Surrogate-model predictions

Pm-3m TiIr3(100) on Pm-3m TbZn(100) by ML-r2SCAN+rVV10 → interfacial work of separation 4.77 J m⁻²
Fm-3m GeTe(110)/P-4m2 AlInAs2(112) [zincblende (110)] by ML-r2SCAN+rVV10 → interfacial work of separation 0.77 J m⁻²